hexagonal C₄H₄B₄Br₂ [P6̄c2]
functional: ML-HSE
estimated band gap: 3.96 eV

tetragonal La₂SbN [P4/nmm]
functional: ML-r²SCAN
estimated band gap: 0.00 eV

cubic In₂K₃Cs₃Se₄I₄ [Im3̄m]
functional: ML-HSE
estimated band gap: 2.94 eV

P63/mmc Ta2GaC(0001) on I4/m Ti4O5(100)
functional: ML-r2SCAN+rVV10
remark: this method failed a lab check
work of separation: 3.15 J/m²

AlAs₁₋ₓSbₓ (x = 0.5625)/In₀.₈₇₅Al₀.₁₂₅As₀.₈₇₅P₀.₁₂₅ interface, coherently strained to (001)-oriented ZnSe₀.₈₁₂₅Te₀.₁₈₇₅
functional: ML-HSE06 + spin-orbit coupling
remark: this method failed a lab check
electron barrier from the first layer into the second: -0.60 eV

Pd(001) on TaN-ended Ta2N(11−21) (ε-Fe2N structure)
functional: ML-r2SCAN+rVV10
remark: this method failed a lab check
work of separation: 4.62 J/m²

orthorhombic Li₂S·5H₂O [Cmcm]
functional: ML-r2SCAN+rVV10
formation energy: -1.20 eV per atom

rhombohedral TlMgO₂ [R3̄m]
functional: ML-HSE
formation energy: -1.54 eV per atom

Si₂N₂O(110) [Cmc2₁] with a Sb₂S₃(100) [Pnma] overlayer
functional: ML-r2SCAN+rVV10 with HSE06 band edges
valence offset (film less substrate): 1.13 eV

MoTe₂(0001) [P6₃/mmc] contacted by Ti₂AlC(0001) [P6₃/mmc]
functional: ML-r2SCAN+rVV10 with HSE06 band edges
remark: this method failed a lab check
electron barrier: 0.41 eV

ZrAg on AlAs(110)
functional: ML-r²SCAN
interface energy: 0.06 J/m²

Zr2BeB3 [P6/mmm]
functional: ML-r²SCAN
formation energy: -0.87 eV per atom